Surrogate-model predictions (not simulated directly):

* Y₃Sn₂Pt₂Pb₆(301) surface (P4/mbm, tetragonal): ML-DFT-r2SCAN surface formation energy 0.61 J/m²
* K₂UW₂O₁₀ (Pnma, orthorhombic), temperature: 300 K: ML-DFT-r2SCAN monoisotopic lattice thermal conductivity 1.19 W m⁻¹ K⁻¹
* TmBi2O4I (P4/mmm): ML-r²SCAN+rVV10 B0 83 GPa
* Ag2Fe4S7 (P21), Fe vacancy: ML-DFT-HSE06 (remark: further charges may be stable) E(0/-1) - E_VBM 0.85 eV
* NbY/a-ZrO₂ gate stack, with 4.5 interfacial O atoms per nm²: ML-DFT-r2SCAN (remark: a learned potential made the glass) rigid work of separation 4.18 J/m²
* Y₂AlZn₂Co₃B₂Rh₄ (P4/mmm, tetragonal): ML-DFT-r2SCAN unscreened plasma frequency 2.67 eV
* interface of Ga₀.₁₈₇₅Al₀.₈₁₂₅Sb with AlSb₀.₃₁₂₅As₀.₆₈₇₅ on In₀.₁₂₅Al₀.₈₇₅Sb(001): ML-HSE06+SOC (remark: this method failed a lab check) conduction-band offset (AlAs₀.₆₈₇₅Sb₀.₃₁₂₅ minus Al₀.₈₁₂₅Ga₀.₁₈₇₅Sb) -0.54 eV
* Cr₃Ga/GaAs(001) contact: ML-r²SCAN with HSE06 band edges (remark: this method failed a lab check) n-type Schottky barrier height 0.68 eV
* Rb₃Mn₂H₉(101̄1) surface (R3̄c, rhombohedral), from the bulk band edges: ML-DFT-r2SCAN E_vac − E_VBM 2.93 eV
* interface of ZnTe₀.₀₆₂₅Se₀.₉₃₇₅ with Al₀.₆₈₇₅In₀.₃₁₂₅P on In₀.₄₃₇₅Ga₀.₅₆₂₅P(001): ML-HSE06+SOC (remark: this method failed a lab check) conduction-band offset (In₀.₃₁₂₅Al₀.₆₈₇₅P minus ZnSe₀.₉₃₇₅Te₀.₀₆₂₅) -0.03 eV
* BiAl2SbO6 (P-4), Sb on Bi's site, in the growth that favours it most: ML-r²SCAN with HSE06 band edges (remark: further charges may be stable) formation energy ΔEf with the Fermi level at the center of the bandgap 0.24 eV
* ScZr₃C₄ (C2/m, monoclinic), Va_C⁰, μ_C at the C-rich limit: ML-DFT-r2SCAN E_form 0.18 eV